Please note that all values here are machine-learned estimates of the indicated method's results, not actual calculations or measurements. Some random noise has been added.

We report the surrogate r²SCAN segregation energy for a-Zr0.7La0.3O1.85 on Si (100) with an extra aluminum atom between lattice sites at the interface (remark: an idealized interface; a learned potential made the glass) as -3.2 eV.
Going by surrogate r²SCAN, the segregation energy per atom (most stable interface position minus a position inside the semiconductor) for the Rh/Ge (100) interface with a single manganese interstitial (remark: an idealized interface) should be about -3.4 eV.
The surrogate r²SCAN number for the segregation energy per atom (most stable interface position minus a position inside the semiconductor) of the copper interstitial at the boundary between Si (111) and a film of W5Si3 (W5Si3 type) (remark: an idealized interface) is -1.58 eV.
Going by surrogate r²SCAN, the dopant segregation energy (positive if the dopant prefers the semiconductor interior to every interface site) for an interface between ZrGa (relaxed from COD 1522708) and Si (110) containing one gallium atom in place of a host Si atom (remark: an idealized interface) should be about -1.1 eV.
When substitutional gallium at the junction of ScNi and Si (100) (remark: an idealized interface) is treated with surrogate r²SCAN, the segregation energy per atom (most stable interface position minus a position inside the semiconductor) is -1.00 eV.
Surrogate r²SCAN | the Yb/Si (111) interface with substitutional tin (remark: an idealized interface) | minimum segregation energy (interface minus semiconductor interior, at the most favourable site) | -0.5 eV
Density functional theory with surrogate r²SCAN puts the segregation energy (minimum dopant energy over interface sites minus its energy within the semiconductor) for a single hafnium interstitial at an interface site in the Ni3Sb/Si (100) stack (remark: an idealized interface) at about -3.5 eV.
With the surrogate r²SCAN functional, the best-site segregation energy (interface minus semiconductor interior) for indium on the Si sublattice sitting between the NbB2 (AlB2 type) film and the Si (110) surface (remark: an idealized interface) works out to -1.7 eV.
Surrogate r²SCAN | an extra niobium atom between lattice sites in the interfacial region of Sb/Ge (100) (remark: an idealized interface) | best-site segregation energy | about -2.2 eV
The segregation energy for an interface between HfIr3 (relaxed from COD 1522740) and Si (100) containing a single selenium atom replacing Si (remark: an idealized interface), according to surrogate r²SCAN, is -2.54 eV.
Turning to substitutional arsenic at the SiGe (100) face beneath a layer of TaSn2 (remark: an idealized interface), the surrogate r²SCAN energy of segregation (dopant at the optimal interface site minus dopant in the semiconductor) amounts to -0.9 eV.
In the surrogate r²SCAN description of interstitial scandium at the junction of NiSi and Ge (110) (remark: an idealized interface), the bulk-to-interface transfer energy (dopant energy at the best interface site minus that in the semiconductor) is about -2.4 eV.
For the segregation energy per atom (most stable interface position minus a position inside the semiconductor) of interstitial sulfur located at the Si (100)/Eu (bcc) boundary (remark: an idealized interface), surrogate r²SCAN yields -5.58 eV.
In surrogate r²SCAN, the segregation energy per atom (most stable interface position minus a position inside the semiconductor) associated with one sulfur atom in an interstitial position at the buried interface of Hf5Ge3 (Mn5Si3 type)-covered Si (110) (remark: an idealized interface) is about -2.4 eV.
The interface segregation energy (referenced to the dopant inside the semiconductor, negative if the best interface site attracts it) obtained with surrogate r²SCAN for the iron interstitial at the plane of contact between Zr5Ge3 and SiGe (100) (remark: an idealized interface) is -2.4 eV.
The entry for an interface between a-Si0.9Ge0.1O2 and Si (100) containing bismuth on a host lattice site (remark: an idealized interface; a learned potential made the glass) records the surrogate r²SCAN minimum segregation energy (interface minus semiconductor interior, at the most favourable site) as about -0.26 eV.
